Estimated by a model fitted to DFT

[ML-predicted HSE06] polar orthorhombic hafnium dioxide (space group Pca21), complex of a Re-on-Hf substitution and a P-on-O substitution (Re_Hf–P_O) (remark: shallow levels aren't counted): trap depth Ec − Et (0/-) = 1.87 eV